Machine-learning estimates, not calculations

{"compound": "Cu2SnTe3(121) on a RbLaS2(0001) substrate", "method": "estimated r²SCAN+rVV10", "remark": "this method failed a lab check: work of separation", "ideal work of separation [J/m^2]": 0.32}
{"compound": "Ti3AlC2(0001) on a Sr3P2O8(0001) substrate", "method": "estimated r²SCAN+rVV10", "remark": "this method failed a lab check: work of separation", "ideal work of separation [J/m^2]": 0.67}